In place of calculations or measurements, all entries below give a machine-learned model's estimate of what the named method would yield. Some random noise has been added.

Applied to the Se–Cu complex (Se<sub>O</sub>–Cu<sub>i</sub>) in B4 ZnO, surrogate HSE06 gives the binding energy (positive if they attract) (between neutral defects) as 0.4 eV.
For the bulk-to-interface transfer energy (dopant energy at the best interface site minus that in the semiconductor) for a substitutional selenium atom at the buried interface of BaGe₆-covered silicon (001) (remark: an idealized interface), the surrogate r2SCAN value is -2.97 eV.
The entry for tin dioxide (100) (rutile type) coated with nickel (111), with 1.3e15 atoms/cm² of aluminum at the boundary (remark: not checked against measurements) records the surrogate r2SCAN interfacial work of separation (both surfaces relaxed, impurity retained by the one that binds it more strongly) as 3.1 J m-2.
The surrogate HSE06 prediction for the binding energy E_b (energy released on pairing) for neutral pair from neutral constituents of the complex formed by a vacant S site and substitutional F on the S site in zinc blende ZnS (F-43m) is about 1.24 eV.
Question: For the copper interstitial where Sc₂Pt meets silicon (001) (remark: an idealized interface), what is the segregation energy (dopant energy at the best interface site minus that inside the semiconductor) in surrogate r2SCAN? Answer: -2.04 eV.
Within surrogate HSE06, the association energy (energy cost of separating the pair) for neutral defects for S on Ge's site next to interstitial Ni in zinc-blende SiGe (F-43m, an ordered alloy) comes to 1.0 eV.
The surrogate HSE06 number for the binding energy for neutral pair from neutral constituents (positive if bound) of an interstitial hafnium atom paired with a boron self-interstitial (Hf_i–B_i) in cubic boron arsenide is about 1.54 eV.
We consider arsenic occupying one Si site in the interfacial region of V₃Ge/SiGe (001) (remark: an idealized interface), for which the surrogate r2SCAN segregation energy (final minus initial energy as the dopant leaves the semiconductor interior for the best interface site) is -1.36 eV.
For reference, the surrogate r2SCAN dopant segregation energy (positive if the dopant prefers the semiconductor interior to every interface site) for gadolinium disilicide on germanium (111) with magnesium substituting for Ge at the interface (remark: an idealized interface) is about -1.6 eV.
Evaluating the complex binding energy (positive = bound) for neutral defects for the V_Ca-Cl_F complex in fluorite CaF2 with surrogate HSE06 gives 1.9 eV.
